Surrogate-model predictions

At the ML-predicted HSE06 level, interstitial C next to interstitial Li in 4H-SiC (P63mc) shows a binding energy Eb for neutral defects (isolated defects minus complex) of 2.53 eV.
At the ML-predicted HSE06 level, the complex formed by Ni in an interstitial position and N in an interstitial position in cubic diamond (C) shows a binding energy Eb for N_i^{-} + Ni_i^{0} -> (N_i-Ni_i)^{-} (isolated defects minus complex) of 2.14 eV.
According to ML-HSE06, the complex formed by Na in an interstitial position and a S-for-O substitution in α-Al2O3 (R-3c) has a binding energy Eb for neutral defects (isolated defects minus complex) of 0.35 eV.
At the ML-predicted HSE06 level, the complex formed by a Zn-for-In substitution and an I-for-O substitution in bixbyite In2O3 (Ia-3) shows a binding energy Eb for I_O^{+} + Zn_In^{+} -> (I_O-Zn_In)^{2+} (isolated defects minus complex) of 2 eV.